rhombohedral Rb₂K₂CdAs₂ (R-3m, #166) / ML-r²SCAN+rVV10 / mn* parallel to the (001) plane 0.283 m_0
hexagonal SrBa₄(PO₄)₃F (P6₃, #173) / ML-r2SCAN / mn* parallel to the (001) plane 0.65 m_0
rhombohedral MgAs₂TeO₈ (R32, #155) / ML-r2SCAN / mn* parallel to the (001) plane 1.11 m_0
tetragonal AgCd₂GaTe₄ (I-42m, #121) / ML-r²SCAN+rVV10 / mn* parallel to the (001) plane 0.098 m_0
Na5Sm4Ge4O16F (I-4) / ML-r2SCAN / mn* parallel to the (001) plane 0.46 m_0
trigonal Tl₃CaGe₂Cl₉ (P-3m1, #164) / ML-r²SCAN+rVV10 / mn* parallel to the (001) plane 0.49 m_0
tetragonal ordered RaCd₀.₅Hg₀.₅CuO₃ (P4/mmm, #123) / ML-r2SCAN / mn* parallel to the (001) plane 0.54 m_0
rhombohedral ZrHSeBr (R3m, #160) / ML-r²SCAN+rVV10 / mn* parallel to the (001) plane 1.35 m_0
rhombohedral Rb₃Tl₃PtO₈ (R-3m, #166) / ML-r2SCAN / mn* parallel to the (001) plane 0.39 m_0
trigonal Rb₂NaLi₃Zn₃Br₁₂ (P-3m1, #164) / ML-r²SCAN+rVV10 / mn* parallel to the (001) plane 0.38 m_0
tetragonal FrLi₃H₄ (I4/mmm, #139) / ML-r²SCAN+rVV10 / mn* parallel to the (001) plane 0.50 m_0
trigonal CaBi₂O₆ (P-31m, #162) / ML-r2SCAN / mn* parallel to the (001) plane 0.36 m_0
tetragonal CuZn₂GaSe₄ (I-42m, #121) / ML-r2SCAN / mn* parallel to the (001) plane 0.117 m_0
rhombohedral Li₃CrH₆ (R-3, #148) / ML-r2SCAN / mn* parallel to the (001) plane 1.24 m_0
tetragonal Pt₂SCl₂ (I4₁/amd, #141) / ML-r2SCAN / mn* parallel to the (001) plane 1.22 m_0
rhombohedral Cs₃Na₅Ti₄Se₃O₁₈ (R3m, #160) / ML-r2SCAN / mn* parallel to the (001) plane 3.0 m_0
hexagonal Sr₃(BO₃)P (P6₃/mmc, #194) / ML-r2SCAN / mn* parallel to the (001) plane 0.46 m_0
tetragonal BaHg₂In₂O₆ (I4mm, #107) / ML-r2SCAN / mn* parallel to the (001) plane 0.31 m_0
trigonal ordered Zn₀.₈Mg₀.₂S (P3m1, #156) / ML-r2SCAN / mn* parallel to the (001) plane 0.230 m_0
trigonal Sr₃Ta₅NiSb₃O₂₄ (P-3m1, #164) / ML-r²SCAN+U / mn* parallel to the (001) plane 0.83 m_0
tetragonal CuAuGa₂S₄ (I-4, #82) / ML-r2SCAN / mn* parallel to the (001) plane 0.129 m_0
trigonal FrCrMo₂O₈ (P-3m1, #164) / ML-r²SCAN+U / mn* parallel to the (001) plane 1.66 m_0
ZnBeSiO4 (R3c) / ML-r2SCAN / mn* parallel to the (001) plane 0.47 m_0
tetragonal Be₃As₂ (I-42d, #122) / ML-r²SCAN+rVV10 / mn* parallel to the (001) plane 0.276 m_0
BiNbO4 (I41md) / ML-r2SCAN / mn* parallel to the (001) plane 1.42 m_0
BaSrZr2O6 (I4mm) / ML-r2SCAN / mn* parallel to the (001) plane 0.54 m_0
CsNaNpBr6 (R3) / ML-r²SCAN+rVV10 / mn* parallel to the (001) plane 30 m_0
rhombohedral KRhSe₂ (R-3m, #166) / ML-r2SCAN / mn* parallel to the (001) plane 0.30 m_0
tetragonal Li₄MnCl₆F (I-4m2, #119) / ML-r²SCAN+U / mn* parallel to the (001) plane 1.24 m_0
rhombohedral Cs₂Hf(BS₃)₂ (R-3m, #166) / ML-r2SCAN / mn* parallel to the (001) plane 0.54 m_0
Na3MnIn3S8 (R-3m) / ML-r2SCAN / mn* parallel to the (001) plane 0.95 m_0
tetragonal NbAl₂VGe₂O₁₂ (P4bm, #100) / ML-r²SCAN+U / mn* parallel to the (001) plane 2.62 m_0